# Approximate values from a learned model

When Co5HfY4 [P4/mmm] is calculated with ML-DFT (r2SCAN), the sunlight absorbed by an opaque piece is 50.2 %.

When GaAuZrSi [Pmmm] is calculated with ML-DFT (r2SCAN), the sunlight absorbed by an opaque piece is 39.8 %.

We ran ML-DFT (r2SCAN) on Sc3Hf2N4 [C2/m] and found that its sunlight absorbed by an opaque piece is 49.4 %.

We ran ML-DFT (r2SCAN) on Ir5MgSc4 [P4/mmm] and found that its sunlight absorbed by an opaque piece is 36.8 %.